Rough figures, taken from calculations and perturbed at random.

Note on substitutional C on Ge or Si sites at the Si0.5Ge0.5/Si(110) interface (1.19×10¹⁴ atoms/cm²) (remark: the alloy is an ordered stand-in): change in the band discontinuities (Si0.5Ge0.5 minus silicon) with approximate r²SCAN is 0.01 eV.
Here the highest solute-jump saddle-point energy Esp for migration of the As_N–Va_N pair in zinc-blende BN (q = +1) is given by approximate r²SCAN as 4.9 eV.
Modelling a C dopant on a P site neighboring a Zn dopant on an In site in zinc-blende InP with approximate r²SCAN, one finds that the ΔE relative to the closest pair (lowest found, q = -2, d = 4.9 Å) is -0.20 eV.
For the highest solute-jump saddle-point energy Esp of Sn migration by the vacancy mechanism in BAs (F-43m, zinc-blende, on B's site, paired with a vacancy of B, charge -2) (remark: The r2SCAN search in 216 sites also met a path whose top is at only about 3.6 eV), approximate HSE06 yields 1.61 eV.
Q: What is the approximate HSE06+SOC E_seg (bulk → site) for P for Si in plane 1 (site 6, with 4 Ti and 3 Si as neighbours) at a contact of amorphous Ti0.50Si0.50 on Si, wide sample 4? A: -1.1 eV.
Within approximate r²SCAN, the ΔE relative to the closest pair (lowest found, q = +1, d = 5.67 Å) for a N dopant on an As site neighboring a Te dopant on an As site in ZB GaAs comes to 0.2 eV.
Note that the approximate r²SCAN grain boundary segregation free energy for a solid solution of zirconium in nickel at a temperature of 900 K is -0.90 eV.
If you need the migration barrier in all three dimensions for Zr migration by the interstitial mechanism in Sc2O3 (Ia-3, bixbyite, charge +4), approximate HSE06 gives about 2.83 eV.
When Zn interstitial migration in rhombohedral YOF (q = +2) is treated with approximate r²SCAN, the migration energy for two-dimensional diffusion in the (0 0 1) plane is about 2.62 eV.
